Estimated by a model fitted to DFT

According to surrogate r2SCAN+rVV10, Cmmm BiTi8O7(010) on Pnma FeB(110) has a work of interfacial separation of 2.4 J m⁻².
At the surrogate r2SCAN+rVV10 level, a tetragonal pentamolybdenum trisilicide (101)/orthorhombic Mg₂PN₃(100) stack (remark: this method failed a lab check: work of separation) shows a work of interfacial separation of 1.99 J m⁻².
According to surrogate r2SCAN+rVV10, Co(0001) on NaCl(001) (rock salt structure) (remark: this method failed a lab check: a work of adhesion's change between two substrates) has a work of separation (WoS) of 0.49 J m⁻².
According to surrogate r2SCAN+rVV10, a hexagonal carbon(0001)/hexagonal trititanium aluminide (0001) stack has a work of interfacial separation of 1.41 J m⁻².
According to surrogate r2SCAN+rVV10, a tetragonal NbIr(110)/orthorhombic Rb₂P₃(111) stack (remark: this method failed a lab check: work of separation) has a work of interfacial separation of 1.94 J m⁻².
According to surrogate r2SCAN+rVV10, a cubic magnesium germanide (110)/orthorhombic KAs(001) stack has a work of interfacial separation of 0.43 J m⁻².
According to surrogate r2SCAN+rVV10, Cmcm SrSn(010) on P63mc AlN(11-20) (remark: this method failed a lab check: work of separation) has a work of interfacial separation of 0.79 J m⁻².
According to surrogate r2SCAN+rVV10, an orthorhombic V₆Si₅(110)/rhombohedral KLaTe₂(011̄2) stack (remark: this method failed a lab check: work of separation) has a work of interfacial separation of 1.29 J m⁻².
At the surrogate r2SCAN+rVV10 level, an orthorhombic YGe(001)/hexagonal gallium(II) sulfide (0001) stack (remark: this method failed a lab check: work of separation) shows a work of interfacial separation of 0.61 J m⁻².
At the surrogate r2SCAN+rVV10 level, a cubic LaZn(110)/orthorhombic copper monotelluride (001) stack shows a work of interfacial separation of 1.39 J m⁻².
At the surrogate r2SCAN+rVV10 level, a hexagonal strontium(0001)/orthorhombic K₂PtS₂(001) stack (remark: this method failed a lab check: work of separation) shows a work of interfacial separation of 0.45 J m⁻².
At the surrogate r2SCAN+rVV10 level, Pm-3m TiRu(100) on F-43m GaAs(110) (remark: this method failed a lab check: work of separation) shows a work of interfacial separation of 2.86 J m⁻².
According to surrogate r2SCAN+rVV10, R-3 Mo3Te4(10-11) on R-3m CuInO2(01-12) (remark: this method failed a lab check: work of separation) has a work of interfacial separation of 0.53 J m⁻².
According to surrogate r2SCAN+rVV10, Fd-3m LaRh2(110) on I4/mmm VNi3(001) has a work of interfacial separation of 4.2 J m⁻².
At the surrogate r2SCAN+rVV10 level, I-42d ZnSnP2(101) on R-3m AgScO2(0001) shows a work of interfacial separation of 1.72 J m⁻².
At the surrogate r2SCAN+rVV10 level, a titanium disilicide (001) [Cmcm]/tetragonal copper indium diselenide (101) stack (remark: this method failed a lab check: work of separation) shows a work of interfacial separation of 1.34 J m⁻².
At the surrogate r2SCAN+rVV10 level, a cubic ZrMo₂(110)/orthorhombic cadmium diphosphide (110) stack (remark: this method failed a lab check: work of separation) shows a work of interfacial separation of 3.18 J m⁻².
At the surrogate r2SCAN+rVV10 level, a cubic cobalt monosilicide (100)/cubic Pd₃Sn(110) stack shows a work of interfacial separation of 3.15 J m⁻².
According to surrogate r2SCAN+rVV10, Fddd TiGe2(111) on Fm-3m YP(100) has a work of interfacial separation of 0.95 J m⁻².
According to surrogate r2SCAN+rVV10, Im-3m Li(111) on Fm-3m BaF2(110) (remark: this method failed a lab check: work of separation) has a work of interfacial separation of 0.81 J m⁻².
At the surrogate r2SCAN+rVV10 level, a trigonal Co₂AlSi₂(112̄0)/orthorhombic indium(I) iodide (001) stack (remark: this method failed a lab check: work of separation) shows a work of interfacial separation of 0.81 J m⁻².
According to surrogate r2SCAN+rVV10, a cubic tantalum carbide (100)/cubic mercury polonide (100) stack has a work of interfacial separation of 1.46 J m⁻².
At the surrogate r2SCAN+rVV10 level, a hexagonal magnesium(101̄0)/orthorhombic copper germanium telluride (010) stack shows a work of interfacial separation of 0.9 J m⁻².
At the surrogate r2SCAN+rVV10 level, a monoclinic tantalum triselenide (101̄)/cubic cesium hexachloroplatinate (111) stack (remark: this method failed a lab check: work of separation) shows a work of interfacial separation of 0.21 J m⁻².